Task: estimate the ML-DFT-HSE06 result for NaNb3O8 (sodium triniobate) (No. 59).
Answer: enthalpy of formation -2.68 eV per atom

Task: estimate the ML-DFT-r2SCAN result for Al8BRh4 (No. 227).
Answer: ρ(300 K) 61 μΩ cm

Task: estimate the ML-r2SCAN+rVV10 result for C2F3MoSc5 (No. 11).
Answer: free-carrier plasma frequency 1.98 eV

Q: What does ML-DFT-r2SCAN give for a BeLaOSb(100) slab (No. 129) (from the bulk band edges)?
A: The ionization potential (IP) is 3.50 eV.

Task: estimate the ML-r2SCAN+rVV10 with HSE06 band edges result for Au(111) on KBr(110) (rock salt structure).
Answer: n-SBH 3.06 eV

Task: estimate the ML-r2SCAN+rVV10 result for glassy TeO2-TiO2-Al2O3 (24.6 mol% TiO2 and 11.7 mol% Al2O3, balance TeO2) (remark: a learned potential made the glass).
Answer: formation energy relative to the pure elements -1.96 eV per atom

Task: estimate the ML-r2SCAN+rVV10 result for P63/mmc Be(0001) on P63mc CdS(11-20) (remark: this method failed a lab check).
Answer: work of interfacial separation 0.77 J/m^2

Task: estimate the ML-r2SCAN+U result for CdCoLaO4 (No. 107).
Answer: estimated band gap 1.52 eV

Task: estimate the ML-r2SCAN, quasi-harmonic to first order result for L12 Fe3Ge.
Answer: direction-averaged linear expansion coefficient αL(300 K) computed with the r2SCAN functional 12.4 ppm/°C

Task: estimate the ML-r2SCAN, quasi-harmonic to first order result for Co2V2O7 (cobalt(II) pyrovanadate) (No. 8).
Answer: direction-averaged linear expansion coefficient αL(300 K) computed with the r2SCAN functional 6.4 ppm/°C

Q: What does ML-r2SCAN+rVV10 give for a film of InOF(011) on TmOI(001) (remark: this method failed a lab check)?
A: The work of interfacial separation is 0.25 J/m^2.

Q: What does ML-DFT-r2SCAN give for KLiPuS3 (No. 11)?
A: The estimated band gap is 0.54 eV.